Estimates, from a fitted model

# ML-estimated c lattice parameter [Å]; ML-estimated enthalpy of formation [eV/atom]; ML-estimated Debye temperature [K]
YCoAsO [P4/nmm]: 8.26, -1.9, 362
Ta9Mn6Co2 [P-62m]: 6.13, -0.17, 336
CaCrCoO4 [P6322]: 7.54, -2.3, 464
Ba3GeO5 [P4/ncc]: 11.79, -2.8, 301
WNiGa intermetallic [#194]: 6.73, -0.17, 352
thulium cadmium nitride (Tm6CdN2) [#189]: 5.74, -1.0, 272
Os2Sr6ON6 [#148]: 10.81, -1.0, 298
PbBaAl4O8 [P-31m]: 10.08, -3.1, 398
Ti2MnC [P63/mmc]: 11.13, -0.55, 536
Sr2O2P3 [P63/mmc]: 14.07, -1.9, 316
YbH3BN3 [#176]: 5.36, -0.9, 417
Tl4CuBr6 [P4/mnc]: 8.82, -0.79, 106
calcium zinc copper phosphide (Ca2Zn3Cu9P7) [#174]: 4.472, -0.44, 319
europium platinum germanide (EuPt9Ge4) [#140]: 8.30, -0.57, 204
GdCu3(ONa)6Br3 [P-3m1]: 10.37, -1.8, 292
zinc indium gallium sulfide (ZnInGaS4) [#121]: 10.92, -0.9, 290
MnNi6Ge6 [P6/mmm]: 6.27, -0.30, 373
SrNi0.94Fe0.06Sn3 intermetallic [#107]: 11.95, -0.46, 225
SmSb2Au [#129]: 10.02, -0.76, 204
hafnium barium oxide (Hf3Ba4O10) [#139]: 18.28, -3.6, 430
potassium sodium nickel chloride (K2NaNiCl6) [#166]: 15.79, -1.7, 218
CoBa2P2Br [#166]: 19.17, -1.3, 232
thallium tantalum oxide (TlTaO4) [#136]: 5.86, -2.2, 355
SbPSe [P4/nmm]: 9.93, -0.14, 218